Machine-learning estimates, not calculations

Within surrogate r2SCAN+rVV10, Fm-3m MnS(100) on I4/mmm Ca4As2O(001) is found to have a separation work of 0.71 J/m^2. Cu₃Sn(100) on TiIr₃(111) was studied in surrogate r2SCAN+rVV10, where its separation work equals 3.95 J/m^2. the AlN(112̄0)/Be(0001) interface was studied in surrogate r2SCAN+rVV10 (remark: this method failed its lab check), where its ideal work of separation (W_sep) equals 1.76 J/m^2. Within surrogate r2SCAN+rVV10, Ibam Ti6Ge5(010) on P6222 CrSi2(10-10) (remark: this method failed a lab check: work of separation) is found to have a separation work of 3.73 J/m^2. Within surrogate r2SCAN+rVV10, V₂C(010) on TiSi₂(001) (Cmcm) is found to have a separation work of 3.69 J/m^2. Within surrogate r2SCAN+rVV10, RuTe₂(100) on Ba₂SnO₄(001) is found to have a separation work of 0.39 J/m^2. AlP(110) on CuAlS₂(110) was studied in surrogate r2SCAN+rVV10, where its separation work equals 1.86 J/m^2. Within surrogate r2SCAN+rVV10, P63/mmc Ti2InN(0001) on Imma BaAg2(011) is found to have a separation work of 2.1 J/m^2. P4/mmm TaRu(101) on Ibam V6Si5(110) was studied in surrogate r2SCAN+rVV10, where its separation work equals 4.46 J/m^2. Ti₃InN(100) on MgSe(100) was studied in surrogate r2SCAN+rVV10 (remark: this method failed a lab check: work of separation), where its separation work equals 1.12 J/m^2. Fm-3m Pt(110) on C2/c SrGa4O7(001) was studied in surrogate r2SCAN+rVV10 (remark: this method failed a lab check: work of separation), where its separation work equals 2.04 J/m^2. ScB₁₂(111) on YNi₂(111) was studied in surrogate r2SCAN+rVV10, where its separation work equals 5.23 J/m^2.